# ML estimates for known or invented materials

compound  symmetry  case  theory  remark  result
amorphous Ga–O–H (61 at.% Ga, 11 at.% O and 28 at.% H, ρ = 2.349 g/cm³)  -  -  ML-r2SCAN+rVV10  a learned potential made the glass  formation energy -0.14 eV per atom
AlNa3F6  Pna21  F interstitial  ML-HSE06  further charges may be stable  transition level ε(+/0) measured from the VBM 0.82 eV